Surrogate-model predictions

compound, method, remark, result
Sn-terminated Ti2SnC(0001) covered by Fe(110), ML-predicted r²SCAN+rVV10, "this method has passed no lab check, and failed one on pairs that react", interface separation energy 3.4 J/m^2
P42/n Zr3Si(100) on Pmmn Cu3Sn(001), ML-predicted r²SCAN+rVV10, -, work of separation per unit area 2.8 J/m^2
film of cubic ThO2(111) on orthorhombic Ca3SiO(110), ML-predicted r²SCAN+rVV10, -, work of separation per unit area 0.7 J/m^2
film of C15 PrPt2(100) on B1 ErAs(100), ML-predicted r²SCAN+rVV10, -, work of separation per unit area 2 J/m^2
NaCl(110) covered by Ir(111), ML-predicted r²SCAN+rVV10, this method failed a lab check: a work of adhesion's change between two substrates, interface separation energy 0.6 J/m^2
BaO-terminated BaZrO3(001) covered by La(111), ML-predicted r²SCAN+rVV10, this method failed a lab check: a work of adhesion's change between two substrates, interface separation energy 1.1 J/m^2
film of orthorhombic CaTiO3(010) on hexagonal WS2(0001), ML-predicted r²SCAN+rVV10, -, work of separation per unit area 0.5 J/m^2
Pt(111) on Ti-ended TiB2(0001) (aluminium diboride structure), ML-predicted r²SCAN+rVV10, "this method has passed no lab check, and failed one on pairs that react", interface separation energy 6.4 J/m^2